# Properties predicted by machine learning for known or invented materials

[ML-r²SCAN+rVV10] CdTe (space group Fm-3m), v_Cd^{0} center, Cd-rich conditions: formation energy = 1.55 eV
[ML-r²SCAN] CaLaN4 (space group C2), v_Ca^{0} center, Ca-rich conditions: formation energy = 3.27 eV
[ML-r²SCAN] K2SnPd3Se9 (space group P63/m), v_K^{0} center, K-rich conditions: formation energy = 3.37 eV
[ML-r²SCAN] Ir2BiSe2 (space group C2/m), v_Se^{0} center, Se-rich conditions: formation energy = 2.50 eV
[ML-r²SCAN] Al2GeS4 (space group Pnma), v_Al^{0} center, Al-rich conditions: formation energy = 4.46 eV
[ML-r²SCAN] Nb3SiCa (space group Cmcm), neutral Ca vacancy, Ca-rich: formation energy = 2.37 eV
[ML-r²SCAN+rVV10] Rb2NaAu3I8 (space group P-1), v_I^{0} center, I-rich conditions: formation energy = 0.98 eV
[ML-r²SCAN] Ni2NbSn (space group Fm-3m), v_Ni^{0} center, Ni-rich conditions: formation energy = 0.00 eV
[ML-r²SCAN] LiCrN2 (space group R3m), v_Cr^{0} center, Cr-rich conditions: formation energy = 4.48 eV
[ML-r²SCAN] SrLaMg3Co3Ru2 (space group Pm-3n), neutral Ru vacancy, Ru-rich: formation energy = 0.84 eV
[ML-r²SCAN+rVV10] Cs3GeTe3 (space group P21/c), v_Te^{0} center, Te-rich conditions: formation energy = 1.64 eV
[ML-r²SCAN+rVV10] Sr8Bi3AsTe2 (space group P1), v_Te^{0} center, Te-rich conditions: formation energy = 4.52 eV